Predictions of a model fitted to DFT:

ML-r²SCAN+rVV10 gives CuZn7 (space group P-6m2) a formation energy from the elements of -0.05 eV/atom.
ML-r²SCAN predicts that Ba2MnZnS5 (space group Cmc21) has a formation energy from the elements of -1.52 eV/atom.